Machine-learning estimates, not calculations

crystal, method, remark, result
Im-3m Ta(110) on Pa-3 MgSe2(110), surrogate r2SCAN+rVV10, this method failed a lab check: work of separation, separation work 3.04 J m-2
P-62m Pd2Ge(11-21) on P-6m2 LiPd(0001), surrogate r2SCAN+rVV10, -, separation work 2.64 J m-2
Pd3S(001) on a CaMg2Sb2(10-11) substrate, surrogate r2SCAN+rVV10, this method failed a lab check: work of separation, separation work 1.95 J m-2
ZrAl3(001) on a Pt3Si(11-1) substrate, surrogate r2SCAN+rVV10, -, separation work 4.18 J m-2
Pt(111)/TaB(101), surrogate r2SCAN+rVV10, "this method has passed no lab check, and failed one on pairs that react", ideal work of separation (W_sep) 5.15 J m-2
Fm-3m Ag(100) on P21/m TiS3(001), surrogate r2SCAN+rVV10, this method failed a lab check: work of separation, separation work 0.83 J m-2
tetragonal MoO2(001) on a Ti2GaN(0001) substrate, surrogate r2SCAN+rVV10, -, separation work 4.36 J m-2
MoGe2(001) on a CuInO2(01-12) substrate, surrogate r2SCAN+rVV10, this method failed a lab check: work of separation, separation work 2.14 J m-2